Neural-network predictions for possibly hypothetical materials (not calculations)

Q: What does ML-r2SCAN + spin-orbit coupling give for RbAgUTe<sub>3</sub> (No. 63)?
A: The valence spin splitting coefficient α is 0.0000 eV Å.

Task: estimate the ML-r2SCAN + spin-orbit coupling result for Fr<sub>4</sub>YGa<sub>3</sub>Bi<sub>4</sub>O<sub>14</sub> (No. 3).
Answer: valence spin splitting coefficient α 0.1206 eV Å

Q: What does ML-r2SCAN + spin-orbit coupling give for Cs<sub>2</sub>ScBr<sub>5</sub> (No. 107)?
A: The valence spin splitting coefficient α is 0.0880 eV Å.

Q: What does ML-r2SCAN + spin-orbit coupling give for K2ZnSe2 (Ibam)?
A: The valence spin splitting coefficient α is 0.0000 eV Å.

Task: estimate the ML-r2SCAN + spin-orbit coupling result for Fr<sub>2</sub>PdPt<sub>2</sub>S<sub>4</sub> (No. 69).
Answer: valence spin splitting coefficient α 0.0000 eV Å

Task: estimate the ML-r2SCAN + spin-orbit coupling result for KVF<sub>6</sub> (No. 148).
Answer: valence spin splitting coefficient α 0.0000 eV Å

Task: estimate the ML-r2SCAN + spin-orbit coupling result for Fr2AgLuCl6 (Fm-3m).
Answer: valence spin splitting coefficient α 0.0000 eV Å

Q: What does ML-r2SCAN + spin-orbit coupling give for Ag2AuIn3O6 (C2/m)?
A: The valence spin splitting coefficient α is 0.0000 eV Å.